Throughout this document, values are a machine-learned model's estimates of what the named functional would produce, not calculations or measurements. Some random noise has been added.

Note on the nearest-neighbour configuration of Ge occupying one Zn site and an extra Al atom between lattice sites in ZnTe: complex binding energy (sum of the two neutral formation energies minus that of the neutral pair) with ML-predicted HSE06 is 1.2 eV.
We report the ML-predicted r2SCAN segregation energy (minimum dopant energy over interface sites minus its energy within the semiconductor) for the amorphous SrO/SiGe(001) heterointerface hosting substitutional Mg (remark: an idealized interface; a learned potential made the glass) as -0.8 eV.
Using ML-predicted r2SCAN+rVV10, we find that the relaxed separation work (lower of the values for leaving the impurity on the film or on the substrate) for a layer of In(101) on a substrate of TiN(110) (rock salt structure) with F at 1.19 monolayer coverage sandwiched between them (remark: this method has passed no lab check, and failed one on pairs that react) is 0.7 J/m2.
The ML-predicted HSE06 number for the vacancy-dopant cluster binding energy (amount by which the neutral cluster lies below all its isolated neutral parts) of a dopant-vacancy complex of composition Al3V in Si (Fd-3m) is 3.6 eV.
Within the ML-predicted HSE06 approximation, the neutral binding energy (referenced to the two isolated neutral defects, positive if pairing is favoured) for the Zr interstitial immediately neighbouring Be substituting for Sr in tetragonal SrTiO3 takes the value 3.71 eV.
For a system consisting of the 1NN complex of substitutional W on the Ga site with an empty Ga lattice site in wurtzite GaN, the ML-predicted HSE06 association energy (energy released on pairing, with all species neutral) is 2.14 eV.
Modelling the H-on-O substitution with substitutional Sn on the In site as its nearest neighbour in bixbyite In2O3 with ML-predicted HSE06, one finds that the neutral-pair binding energy is 0.2 eV.
ML-predicted r2SCAN+rVV10 relaxed separation energy per unit area for CuPd(110) on rhombohedral perovskite-type LaAlO3(10-14) with 1.1e15 atoms/cm² of Cl trapped beneath the film (remark: this method failed a lab check: a work of adhesion's change between two substrates): 0.9 J/m2.
Property: work of separation (relaxed separated slabs minus the joined interface, per unit area, with the impurity on its preferred side); system: a film of Au(111) on Sr-ended cubic perovskite-type SrVO3(001) with an amount of Zr equivalent to 0.25 ML at the interface (remark: not checked against measurements); ML-predicted r2SCAN value: 1.2 J/m².
Turning to SiGe, ordered as zinc blende (the real alloy is random) containing Cu at a site normally held by Ge and the Ta_Si substitutional defect as nearest neighbours, the ML-predicted HSE06 binding energy (cost of moving the two defects far apart, all species neutral) amounts to 2.15 eV.
Modelling Ge on the Si sublattice sitting between the Cd (hcp) film and the Si(001) surface (remark: an idealized interface) with ML-predicted r2SCAN, one finds that the interfacial dopant segregation energy is 0.3 eV.
Applied to a single Pt interstitial paired with a single Na atom replacing In at nearest-neighbour distance in bixbyite In2O3, ML-predicted HSE06 gives the binding energy (separated minus paired, all defects neutral) as 4.9 eV.
